# Properties predicted by machine learning for known or invented materials

Crystal, Space group, Case, Method, Remark, Result
BaGeSi3O9, P-6c2, Al on Si's site, ML-hybrid DFT (HSE06), further charges may be stable, transition level above valence band (0/-1) 1.0 eV
Sc0.77Nb0.23O1.73 glass, -, -, ML-r2SCAN with HSE06's shift, a learned potential made the glass; this method failed a lab check, estimated Tauc gap 4.6 eV
Co4Cu, "I4/m, #87", -, ML-DFT (r2SCAN), -, estimated band gap 0.0 eV
amorphous Ge47As37S16, -, -, ML-r2SCAN+rVV10, a learned potential made the glass, Young's modulus 50 GPa
NbVSn6Ge9W6O53, "P-1, #2", -, ML-r2SCAN+rVV10, -, estimated band gap 2.1 eV
ML BiOCl supported on Rh(111), -, -, ML-r2SCAN+rVV10 with HSE06 band edges, this method failed a lab check, electron barrier -0.1 eV
Er2Co7B3, "P6/mmm, #191", -, ML-DFT (r2SCAN), 4f levels left out, estimated band gap 0.0 eV
Ti0.58Ge0.3Ta0.12O2.06 glass, -, -, ML-r2SCAN+rVV10, a learned potential made the glass, density 4.5 g/cm³
B-ended aluminium diboride-type TiB2(0001)/Ta(110) interface, -, -, ML-r2SCAN+rVV10, this method failed a lab check, work of separation 6.6 J/m²
ordered Mg0.75Hg0.25S, "P-43m, #215", -, ML-DFT (r2SCAN), -, electronic permittivity by r2SCAN 4.6
AlSb0.1875As0.8125/GaAs heterostructure on a (110) In0.3125Ga0.6875As substrate, -, -, ML-HSE06 with spin–orbit coupling, this method failed a lab check, electron barrier from the first layer into the second -0.5 eV
Ge0.66P0.06Se0.28 glass, -, -, ML-r2SCAN with HSE06's shift, a learned potential made the glass; this method failed a lab check, estimated Tauc gap 0.5 eV